These calculated values have been blurred a little, so none is exact.

The table lists the approximate r2SCAN+rVV10 with HSE06 band edges electron barrier for ML HfSe$_{2}$ contacted by Ca$_{2}$N (remark: this method failed a lab check: a barrier's change between two contacts, against spectra) as 0.46 eV.
Density functional theory with approximate r2SCAN with HSE06 band edges puts the electron barrier for the AlGaAs$_{2}$ (110)/HfMo$_{2}$ interface (remark: this method failed its lab check) at about -0.1 eV.
The approximate r2SCAN with HSE06 band edges result for the electron barrier of VPd2 on β-Ga2O3(100) (remark: this method failed its lab check) is about 0.9 eV.
Modelling tetragonal TaO$_{2}$ (100) on top of trigonal SrMg$_{2}$Bi$_{2}$ (0001) (remark: this method failed a lab check: a barrier's change between two metals on one substrate) with approximate r2SCAN+rVV10 with HSE06 band edges, one finds that the electron barrier is 0.46 eV.
Modelling α-Pt$_{2}$Si (112) on top of rhombohedral RbIO$_{3}$ (11$\bar{2}$0) (remark: this method failed a lab check: a barrier's change between two metals on one substrate) with approximate r2SCAN+rVV10 with HSE06 band edges, one finds that the electron barrier is 0.82 eV.
The approximate r2SCAN+rVV10 with HSE06 band edges value of the electron barrier for α-W (110) on top of monoclinic Y$_{2}$Si$_{2}$O$_{7}$ (010) (remark: this method failed a lab check: a barrier's change between two metals on one substrate) is about 2.59 eV.
